Predictions of a model fitted to DFT for known or invented materials (not calculations):

With ML-r2SCAN+rVV10 with HSE06 band edges, we obtain for Ir(001) on top of Si2N2O(110) (sinoite type) a Schottky barrier height for electrons of 4.44 eV.
Calculations on Sr(111) on top of Sr-ended SrHfO3(101) (orthorhombic perovskite type) with ML-r2SCAN+rVV10 with HSE06 band edges yield a Schottky barrier height for electrons of 1.26 eV.
Calculations on Pt3Sn(111) on top of CuAlO2(01−12) (delafossite type) with ML-r2SCAN+rVV10 with HSE06 band edges yield a Schottky barrier height for electrons of 2.01 eV.
With ML-r2SCAN+rVV10 with HSE06 band edges, we obtain for Ce(001) on top of YF3(001) (β-YF3 type) a Schottky barrier height for electrons of 2.73 eV.
With ML-r2SCAN+rVV10 with HSE06 band edges, we obtain for Mg(0001) on top of Na2O(111) (antifluorite type) a Schottky barrier height for electrons of 2.48 eV.
Calculations on Os(0001) on top of YF3(001) (β-YF3 type) with ML-r2SCAN+rVV10 with HSE06 band edges yield a Schottky barrier height for electrons of 4.53 eV.
Calculations on Pd(111) on top of ZrSiO4(101) (zircon type) with ML-r2SCAN+rVV10 with HSE06 band edges yield a Schottky barrier height for electrons of 3.82 eV.
With ML-r2SCAN+rVV10 with HSE06 band edges, we obtain for Rh(111) on SrF2(110) (fluorite structure) a Schottky barrier height for electrons of 4.37 eV.
Calculations on Cu3Au(111) on top of HfO2(100) (polar orthorhombic hafnia structure) with ML-r2SCAN+rVV10 with HSE06 band edges yield a Schottky barrier height for electrons of 1.94 eV.
Calculations on Sn(100) on top of GeO2(0001) (quartz structure) with ML-r2SCAN+rVV10 with HSE06 band edges yield a Schottky barrier height for electrons of 0.28 eV.
With ML-r2SCAN+rVV10 with HSE06 band edges, we obtain for Co(0001) on KTaO3(110) (cubic perovskite structure) a Schottky barrier height for electrons of -0.26 eV.
With ML-r2SCAN+rVV10 with HSE06 band edges, we obtain for W(110) on top of In2O3(110) (bixbyite structure) a Schottky barrier height for electrons of -0.57 eV.
With ML-r2SCAN+rVV10 with HSE06 band edges, we obtain for Ga(010) on top of LiCl(001) (rock salt type) a Schottky barrier height for electrons of 4.37 eV.
Calculations on V(110) on Y2O3(110) (bixbyite structure) with ML-r2SCAN+rVV10 with HSE06 band edges yield a Schottky barrier height for electrons of 1.32 eV.
With ML-r2SCAN+rVV10 with HSE06 band edges, we obtain for Ir(001) on SrSnO3(001) (orthorhombic perovskite structure) a Schottky barrier height for electrons of 0.68 eV.
With ML-r2SCAN+rVV10 with HSE06 band edges, we obtain for Pd(111) on top of LaOCl(001) (matlockite type) a Schottky barrier height for electrons of 2.24 eV.
Calculations on Co(0001) on MgF2(110) (rutile structure) with ML-r2SCAN+rVV10 with HSE06 band edges yield a Schottky barrier height for electrons of 3.05 eV.
With ML-r2SCAN+rVV10 with HSE06 band edges, we obtain for CuAu(101) on top of NaCl(001) (rock salt type) a Schottky barrier height for electrons of 3.24 eV.
Calculations on Ir(001) on top of Ga2O3(0001) (corundum structure) with ML-r2SCAN+rVV10 with HSE06 band edges yield a Schottky barrier height for electrons of 1.94 eV.
Calculations on NiAl(110) on GaPO4(01−12) (berlinite structure) with ML-r2SCAN+rVV10 with HSE06 band edges yield a Schottky barrier height for electrons of 2.31 eV.
Calculations on Cu(001) on top of TiO2-ended BaTiO3(001) (cubic perovskite type) with ML-r2SCAN+rVV10 with HSE06 band edges yield a Schottky barrier height for electrons of -0.03 eV.
Calculations on W(110) on top of Sc2Si2O7(110) (thortveitite type) with ML-r2SCAN+rVV10 with HSE06 band edges yield a Schottky barrier height for electrons of 1.74 eV.
Calculations on Bi(0001) on top of Hf-ended SrHfO3(101) (orthorhombic perovskite type) with ML-r2SCAN+rVV10 with HSE06 band edges yield a Schottky barrier height for electrons of 3.20 eV.
Calculations on Al(111) on top of CaWO4(001) (scheelite type) with ML-r2SCAN+rVV10 with HSE06 band edges yield a Schottky barrier height for electrons of 0.79 eV.
With ML-r2SCAN+rVV10 with HSE06 band edges, we obtain for CuZn(110) on Mg-ended KMgF3(001) (cubic perovskite structure) a Schottky barrier height for electrons of 4.78 eV.
With ML-r2SCAN+rVV10 with HSE06 band edges, we obtain for Zn(0001) on top of KCl(110) (rock salt type) a Schottky barrier height for electrons of 2.80 eV.
Calculations on Cu(111) on top of PbO(001) (litharge type) with ML-r2SCAN+rVV10 with HSE06 band edges yield a Schottky barrier height for electrons of 0.68 eV.
Calculations on Ga(010) on top of HfO2(−111) (baddeleyite structure) with ML-r2SCAN+rVV10 with HSE06 band edges yield a Schottky barrier height for electrons of 1.88 eV.
With ML-r2SCAN+rVV10 with HSE06 band edges, we obtain for Co(0001) on BaO(001) (rock salt structure) a Schottky barrier height for electrons of 1.30 eV.
Calculations on Os(0001) on top of NaCl(001) (rock salt type) with ML-r2SCAN+rVV10 with HSE06 band edges yield a Schottky barrier height for electrons of 3.31 eV.
With ML-r2SCAN+rVV10 with HSE06 band edges, we obtain for Zn(0001) on top of SnO(001) (litharge type) a Schottky barrier height for electrons of -0.27 eV.
With ML-r2SCAN+rVV10 with HSE06 band edges, we obtain for Ga(010) on top of LiF(110) (rock salt type) a Schottky barrier height for electrons of 5.98 eV.